Machine-learning estimates, not calculations

Formula; Symmetry; System; Method; Remark; Result
baddeleyite (ZrO2); -; Na in place of one Zr atom next to Na on the Zr site; ML-HSE06; shallow levels aren't counted; thermodynamic charge transition level (-4/-6) from the valence band 2.56 eV
4H-SiC; P63mc; Nb occupying one Si site as a nearest neighbour of Pt at a site normally held by C; ML-predicted HSE06; shallow levels aren't counted; ε(+3/+2) referenced to the valence band edge 0.27 eV
α-Al2O3; -; interstitial Fe next to interstitial Na; surrogate HSE06; shallow levels aren't counted; ε(+1/-1) − E_V 7.41 eV
rhombohedral LaAlO3; -; Ga on La's site next to interstitial C; ML-HSE06; shallow levels aren't counted; location of ε(0/-1) above the valence band edge 3.83 eV